Values estimated by a neural network for real and hypothetical materials

* Ta$_2$HfUC$_4$ in R3m: ML-DFT (r2SCAN) g(E$_F$) 0.41 per eV per atom